According to ML-DFT (r2SCAN), Mg4AuMn in P6/mmm has a plasma frequency of 4.82 eV. At the ML-DFT (r2SCAN) level, GaFe14V in Cmmm shows a plasma frequency of 3.97 eV. According to ML-DFT (r2SCAN), PdGa5Nb6Hf3Ca3 in R3m has a plasma frequency of 2.40 eV. At the ML-r2SCAN, from the Fermi surface level, Zn3Pd2 in I4/mmm shows a mean plasma frequency of 7.04 eV.